Estimated by a model fitted to DFT

| compound | case | functional | binding energy (positive if they attract) (Re_Hf(-1) + Y_Hf(-1) → Re_Hf–Y_Hf(-2)) [eV] |
|---|---|---|---|
| monoclinic HfO₂ | Y_Hf-Re_Hf pair | ML-estimated HSE06 hybrid DFT | -0.11 |